Estimates from a network trained on simulations for known or invented materials (not simulated directly)

| formula | symmetry | functional | remark | result |
|---|---|---|---|---|
| Ta3SbB | Cmcm | ML-DFT (r2SCAN) | - | optical reflectivity R at 550 nm 49.3 % |
| Pt2P3 | P63/mmc | ML-DFT (r2SCAN) | - | wavelength of the reflectance dip 557 nm |
| CuF2 | P2/c | ML-r2SCAN+rVV10 shifted to the HSE06 gap | - | refractive index at 589 nm for light polarized along c 1.65 |
| Bi3SnAg4Ba2 | P-4m2 | ML-r2SCAN+rVV10 | - | optical reflectivity R at 550 nm 43.1 % |
| AuAlP2Se6 | R3 | ML-r2SCAN+rVV10 and r2SCAN | - | binding energy of the electron polaron 8 meV |
| Ni2In3/Si(001) stack | - | ML-r2SCAN with HSE06 band edges | this method failed a lab check | p-type SBH 0.54 eV |
| B15H18Cl2O | C2 | ML-r2SCAN + SOC | - | spin-orbit-induced spin splitting in the conduction band 0.0 meV |
| SbInSe3 | R-3 | ML-r2SCAN+rVV10 | - | vibrational Helmholtz free energy at 100 K 13.4 meV per atom |
| Zr2V2C3 | Pm | ML-DFT (r2SCAN) | - | C12 117 GPa |
| InLiRb2F6 | Fm-3m | ML-DFT (r2SCAN) | - | highest zone-centre LO frequency 503 cm-1 |
| C2H6O6Zn | P21/c | ML-r2SCAN + SOC | - | conduction-band spin-splitting coefficient α 0.0000 eV Å |
| IrNi4Ca | P1 | ML-DFT (r2SCAN) | - | imaginary part of the interband dielectric function at 0.75 eV 68 |